{"formula": "Mg9Zn2MnSe12", "sg": "Cm", "xc": "ML-r2SCAN, without spin-orbit coupling, over all directions", "CBM effective mass [m_e]": 0.239}
{"formula": "C6H8ClN3O2", "sg": "P-1, No. 2", "xc": "ML-r2SCAN+rVV10", "CBM effective mass [m_e]": 6.1}
{"formula": "Ca2DyMoO6 (calcium dysprosium molybdenum oxide)", "sg": "P21/c, No. 14", "xc": "ML-r2SCAN+U", "CBM effective mass [m_e]": 1.31}
{"formula": "K2Cd2Ni2Ge3O12", "sg": "Cm, No. 8", "xc": "ML-r2SCAN+U", "CBM effective mass [m_e]": 4.1}
{"formula": "Cs3RbEuTa4Zn3S16", "sg": "P-1, No. 2", "xc": "ML-r2SCAN+rVV10", "CBM effective mass [m_e]": 3.2}
{"formula": "In2S5 (indium sulfide)", "sg": "C2/c, No. 15", "xc": "ML-r2SCAN+rVV10", "CBM effective mass [m_e]": 0.38}
{"formula": "BaHgGeTe4", "sg": "P-1, No. 2", "xc": "ML-r2SCAN+rVV10", "CBM effective mass [m_e]": 0.46}
{"formula": "VN3Te2Br2", "sg": "P-1", "xc": "ML-r2SCAN+rVV10", "CBM effective mass [m_e]": 2.30}